La₅NbPb₂O₁₂ (#43) by ML-DFT (r2SCAN) -> bulk modulus 96 GPa
ErBiGeO₅ (#2) by ML-HSE06, on the structure from r2SCAN+U -> electronic permittivity 4.02
glassy 26.9B₂O₃-34.5SiO₂-27.6ZrO₂-11Al₂O₃ (mol%) by ML-r2SCAN with HSE06's shift (remark: a learned potential made the glass; this method failed a lab check) -> predicted Tauc gap 5.82 eV
Ag₂V₄O₁₁ (#12), Mo-on-vanadium substitution (Mo_V) by ML-r2SCAN with HSE06 band edges (remark: further charges may be stable) -> transition level above valence band (+1/0) 1.84 eV
BaF₂(110) deposited on SrV₂O₆(001), coincidence cell 2 by ML-r2SCAN+rVV10 with HSE06 band edges -> valence offset (film less substrate) -1.80 eV
InPO₄ (#63), C-on-O substitution (C_O) by ML-DD-RSH-CAM (remark: further charges may be stable) -> transition level above valence band (0/-1) 4.68 eV
Ba₂IrAl₃ (#70), neutral Ba vacancy defect (v_Ba), Ba-rich conditions by ML-r2SCAN+rVV10 -> formation energy 2.29 eV
Bi (#166), dilute Ba solute by ML-r2SCAN+rVV10 -> heat of solution from its element -1.31 eV